ML-r²SCAN gives Lu₃TaO₇ [C222₁, No. 20] a reflectance below the gap of 0.121.

ML-HSE06 predicts that Ca₂Si₃S₈ [R-3m, No. 166] has a reflectance below the gap of 0.146.

ML-r2SCAN+U and HSE06 gives Mn₂CrSbO₆ [R32, No. 155] a reflectance below the gap of 0.124.

ML-HSE06 predicts that Y₇Sb₃O₁₈ [P1, No. 1] has a reflectance below the gap of 0.102.

ML-HSE06 predicts that NaInW2O8 [P-3m1] has a reflectance below the gap of 0.0637.

ML-HSE06 gives YZrTiO5 [Pbam] a reflectance below the gap of 0.128.

ML-r²SCAN gives Ga₂SiS [I-42d, No. 122] a reflectance below the gap of 0.273.

ML-HSE06 gives NaPdZr₂F₁₁ [C2/m, No. 12] a reflectance below the gap of 0.0396.

ML-r²SCAN predicts that xenotime erbium phosphate has a reflectance below the gap of 0.077.

ML-r2SCAN and r2SCAN+rVV10 gives Li₈Si₃SnHg₄Te₄S₁₂ [Cm, No. 8] a reflectance below the gap of 0.172.

ML-HSE06 gives copper metaborate (CuB₂O₄) [P2₁/c, No. 14] a reflectance below the gap of 0.086.

ML-HSE06 predicts that Y₂MgSiSe₂S₄ [P-3m1, No. 164] has a reflectance below the gap of 0.156.

ML-HSE06 gives K2NbF6 [P-31m] a reflectance below the gap of 0.0313.

ML-HSE06 gives Ag₂Li₃ScO₄ [P2₁/c, No. 14] a reflectance below the gap of 0.120.

ML-r²SCAN gives Na₃La₂(BO₃)₃ [Amm2, No. 38] a reflectance below the gap of 0.072.

ML-HSE06 gives C10H6SnN4NiS4 [P42/mmc] a reflectance below the gap of 0.095.